# ML estimates for real and hypothetical materials (not simulated directly)

[ML-r²SCAN+rVV10] NaNiGa2 in Cmcm: estimated band-gap energy = 0.00 eV
[ML-r2SCAN] HfPd₃In₂ in Cmmm: estimated band-gap energy = 0.00 eV
[ML-rev-vdW-DF2] NaTeAsS in R3̄m: estimated band-gap energy = 0.76 eV
[ML-PBEsol] silver gallium selenide in I4̄2d: estimated band-gap energy = 0.36 eV
[ML-r2SCAN] LiTaZrAl in F4̄3m: estimated band-gap energy = 0.00 eV
[ML-r2SCAN] SrCaNi₄Sn₂₄Pd₄ in P3: estimated band-gap energy = 0.00 eV
[ML-r2SCAN] LiPt₂Al₄ in R3̄m: estimated band-gap energy = 0.00 eV
[ML-r2SCAN] Rb4NpW3O8 in R-3m: estimated band-gap energy = 0.31 eV
[ML-r2SCAN] CdZn₄Te₄Se in Imm2: estimated band-gap energy = 1.56 eV
[ML-r2SCAN] Sc6Ge2C in P21/c: estimated band-gap energy = 0.00 eV
[ML-r²SCAN+rVV10] Sn3Bi2Te3Pb3 in P3112: estimated band-gap energy = 0.00 eV
[ML-r²SCAN+rVV10] SrPbS2 in R-3m: estimated band-gap energy = 2.23 eV